These calculated values have been blurred a little, so none is exact.

If approximate HSE06+SOC is used for the InxGa1−xP (x = 0.1875)/Al0.4375Ga0.5625As0.1875P0.8125 interface (substrate: Al0.125Ga0.875P(001)), the resulting electron barrier from the first layer into the second is about -0.24 eV.
With exchange and correlation described by approximate hybrid DFT (HSE06), the energy relative to the main interface site (in place of Al, in the interior of Al0.25Ga0.75N) for Zn in place of Al or Ga at the interface of Al0.25Ga0.75N on GaN(0001) (2.85×10¹⁴ per cm²) is 0.04 eV.
Going by approximate hybrid DFT (HSE06), the transition level above valence band (+2/0) for a Be–vacancy defect pair (BeIn–VP) in zinc-blende InP should be about 1.10 eV.
Approximate r2SCAN (Ansatz, unrelaxed) shift of the electron barrier for substitutional Ga on Si site 1 (2 Ge and 2 Si neighbors) in layer 3 of the a-Ti0.50(Si,Ge)0.50/Si0.5Ge0.5 interface (sample 2): 0.3 eV.
For largely disordered Tl on a-HfSiO4, with 7 O/nm² at the interface (remark: a learned potential made the glass; doubtful), the hole barrier at the approximate r2SCAN with HSE06 band edges level of theory is 4.43 eV.
The transition level above valence band (+3/+2) for Ca on Al's site next to interstitial Cu in alpha-Al2O3 (R-3c) (remark: Ca_Al–Cu_i(+3) may not be converged), according to approximate PBE0, is about 0.82 eV.
